Values estimated by a neural network for real and hypothetical materials

compound	symmetry	case	method	formation energy of a close antisite pair [eV]
Al4N3As	P-43m	As and N on each other's sites, charge: 0	ML-r²SCAN+rVV10	3.59
ReSeS	P-6m2	S and Se on each other's sites, charge: 0	ML-r²SCAN+rVV10	-0.10
tetragonal V3Si (trivanadium silicide)	P42/n	V and Si on each other's sites, charge: 0	ML-DFT (r2SCAN)	2.47
BaGa12O19	P63/mmc	Ba and Ga on each other's sites, charge: 0	ML-DFT (r2SCAN)	6.02
orthorhombic Cu11As3	Amm2	As and Cu on each other's sites, charge: 0	ML-DFT (r2SCAN)	1.34
Sr2Rh3	R-3m	Rh and Sr on each other's sites, charge: 0	ML-DFT (r2SCAN)	3.44
Rb4VFeSeS4	Pm	Fe and Rb on each other's sites, charge: 0	ML-r²SCAN+rVV10	2.83
cubic AuFeCo2	Fm-3m	Fe and Au on each other's sites, charge: 0	ML-DFT (r2SCAN)	0.14
hexagonal Au4CuZn2Hf2	P-6m2	Au and Zn on each other's sites, charge: 0	ML-DFT (r2SCAN)	0.09
tetragonal AgAlS2 (silver thioaluminate)	I-42d	Ag and Al on each other's sites, charge: 0	ML-DFT (r2SCAN)	2.10
trigonal MoCuTeO6	P3m1	Cu and Te on each other's sites, charge: 0	ML-r²SCAN+U+rVV10	1.63
tetragonal AmK2Te3O12	I4122	Te and Am on each other's sites, charge: 0	ML-DFT (r2SCAN)	2.22
tetragonal FePb2O3F	P4/nmm	Fe and Pb on each other's sites, charge: 0	ML-r²SCAN+U	2.97
Sc3VZn2In5Ge	Fm-3m	Zn and V on each other's sites, charge: 0	ML-DFT (r2SCAN)	0.83
orthorhombic RhPTe	Pca21	Te and Rh on each other's sites, charge: 0	ML-DFT (r2SCAN)	4.26
tetragonal SbK2O4	P4/nnc	Sb and K on each other's sites, charge: 0	ML-r²SCAN+rVV10	3.91
orthorhombic ZnErCaS3	Cmcm	Ca and Er on each other's sites, charge: 0	ML-DFT (r2SCAN)	0.09
monoclinic NiMn2GeO6	C2/c	Mn and Ge on each other's sites, charge: 0	ML-r²SCAN+U	1.02
orthorhombic Bi3RhCa	Amm2	Bi and Rh on each other's sites, charge: 0	ML-DFT (r2SCAN)	1.82
hexagonal InCu	P63/mmc	Cu and In on each other's sites, charge: 0	ML-DFT (r2SCAN)	1.62
cubic Zn4P6O12S	I-43m	O and S on each other's sites, charge: 0	ML-DFT (r2SCAN)	2.93
tetragonal Sn2Ti4Ni2B	I4/mmm	Ni and Ti on each other's sites, charge: 0	ML-DFT (r2SCAN)	1.49
GaNbO4	P-1	Ga and Nb on each other's sites, charge: 0	ML-DFT (r2SCAN)	1.20
cubic SnCaCo2	Fm-3m	Ca and Sn on each other's sites, charge: 0	ML-DFT (r2SCAN)	1.89